Machine-learning estimates, not calculations

4H-SiC [P63mc, no. 186], tantalum-hydrogen pair (Ta_{Si}–H_{i}) by ML-HSE (remark: shallow levels aren't counted) → transition level above valence band (+2/0) 1.16 eV
zinc-blende GaAs [F-43m], F on As's site next to Hf on Ga's site by ML-HSE (remark: shallow levels aren't counted) → transition level above valence band (+3/+1) 0.25 eV
wurtzite GaN [P63mc, no. 186], indium-vacancy pair (InGa–VGa) by estimated HSE (remark: shallow levels aren't counted) → transition level above valence band (+1/0) 0.69 eV
wurtzite AlN [P63mc, no. 186], carbon-manganese pair (CN–MnAl) by ML-predicted HSE (remark: shallow levels aren't counted) → transition level above valence band (-1/-2) 3.82 eV
wurtzite ZnO [P63mc, no. 186], chlorine-tantalum pair (ClO–TaZn) by surrogate HSE (remark: shallow levels aren't counted) → transition level above valence band (+4/+3) 1.43 eV
monoclinic HfO2, cadmium-vacancy pair (CdHf–VHf) by ML-HSE (remark: shallow levels aren't counted) → transition level above valence band (-1/-2) 1.55 eV
h-BN [P63/mmc, no. 194], calcium-tantalum pair (CaB–TaB) by ML-estimated HSE (remark: shallow levels aren't counted) → transition level above valence band (+2/+1) 0.74 eV
diamond cubic Si [Fd-3m], Ca on Si's site next to a vacancy of Si by ML-HSE (remark: shallow levels aren't counted) → transition level above valence band (-1/-2) 0.92 eV
bixbyite Sc2O3, tantalum-tantalum pair (TaSc–TaSc) by surrogate HSE (remark: shallow levels aren't counted) → transition level above valence band (+1/0) 4.69 eV
anatase TiO2 [I41/amd, no. 141], carbon-phosphorus pair (CTi–PO) by estimated HSE (remark: shallow levels aren't counted) → transition level above valence band (+3/-1) 2.9 eV
ceria (CeO2), lithium-tantalum pair (LiCe–TaCe) by estimated HSE (remark: shallow levels aren't counted) → transition level above valence band (+2/+1) 0.77 eV
monoclinic ZrO2 [P21/c], W on Zr's site next to interstitial F by ML-predicted HSE (remark: shallow levels aren't counted) → transition level above valence band (-1/-2) 4.93 eV
HfZrO4 [Pc, no. 7], arsenic-vacancy pair (AsHf–VHf), long-range-ordered alloy by ML-predicted HSE (remark: shallow levels aren't counted) → transition level above valence band (-3/-5) 4.08 eV
α-quartz SiO2 [P3221, no. 154], arsenic-calcium pair (AsO–CaSi) by ML-estimated HSE (remark: shallow levels aren't counted) → transition level above valence band (0/-1) 3.78 eV
θ-Al2O3 [C2/m, no. 12], carbon-lithium pair (CAl–LiAl) by ML-HSE (remark: shallow levels aren't counted) → transition level above valence band (-1/-3) 5.7 eV
β-Ga2O3 [C2/m], Sn on Ga's site next to interstitial Ga by ML-predicted HSE (remark: shallow levels aren't counted) → transition level above valence band (+4/+2) 3.1 eV